ML-r2SCAN+rVV10 predicts that BaNbO3(100) [Pm-3m] on a TiSe(10-10) [P63/mmc] substrate has a ΔΦ (BaNbO3 relative to TiSe) of -1.62 eV.
ML-r2SCAN+rVV10 gives Ti5Si4(100) [P41212] on a Ni2In3(0001) [P-3m1] substrate, fit 3 a ΔΦ (Ti5Si4 relative to Ni2In3) of -0.47 eV.
ML-r2SCAN+rVV10 predicts that WB2(0001) [P63/mmc] on a Fe4N(100) [Pm-3m] substrate has a ΔΦ (WB2 relative to Fe4N) of 0.81 eV.
ML-r2SCAN+rVV10 predicts that AuSn4(010) [Ccce] on a LaB6(111) [Pm-3m] substrate has a ΔΦ (AuSn4 relative to LaB6) of 0.33 eV.
ML-r2SCAN+rVV10 gives Pm-3m MgPd(111) on C2/c Pd5B2(100) a ΔΦ (MgPd relative to Pd5B2) of -0.36 eV.
ML-r2SCAN+rVV10 predicts that HfGe2(010) [Cmcm] on a Fe(110) [Im-3m] substrate has a ΔΦ (HfGe2 relative to Fe) of -0.45 eV.
ML-r2SCAN+rVV10 gives P-6m2 MoP(10-10) on P4/mmm BaNb4O6(001) a ΔΦ (MoP relative to BaNb4O6) of 2.53 eV.
ML-r2SCAN+rVV10 gives Im-3m Li(100) on Pm-3m Ba3SnO(100) a ΔΦ (Li relative to Ba3SnO) of -0.01 eV.
ML-r2SCAN+rVV10 predicts that TaC(100) [Fm-3m] on a W(110) [Im-3m] substrate has a ΔΦ (TaC relative to W) of -1.35 eV.
ML-r2SCAN+rVV10 gives Ru(0001) [P63/mmc] on a NiMnSb(111) [F-43m] substrate a ΔΦ (Ru relative to NiMnSb) of 1.30 eV.
ML-r2SCAN+rVV10 gives Na(100) [Im-3m] on a Ta(110) [Im-3m] substrate a ΔΦ (Na relative to Ta) of -2.29 eV.
ML-r2SCAN+rVV10 predicts that Pt2Si3(0001) [P63/mmc] on a TiAl3(001) [I4/mmm] substrate has a ΔΦ (Pt2Si3 relative to TiAl3) of 0.13 eV.
ML-r2SCAN+rVV10 gives Pm-3m VTc(110) on Fm-3m TlGe2(111) a ΔΦ (VTc relative to TlGe2) of 0.68 eV.
ML-r2SCAN+rVV10 predicts that Re(0001) [P63/mmc] on a Hf3Ge2(100) [P4/mbm] substrate has a ΔΦ (Re relative to Hf3Ge2) of 1.50 eV.
ML-r2SCAN+rVV10 predicts that LaSb(100) [Fm-3m] on a Cr5B3(001) [I4/mcm] substrate has a ΔΦ (LaSb relative to Cr5B3) of -0.79 eV.
ML-r2SCAN+rVV10 predicts that LaSb(100) [Fm-3m] on a LaMg3(111) [Fm-3m] substrate has a ΔΦ (LaSb relative to LaMg3) of 0.75 eV.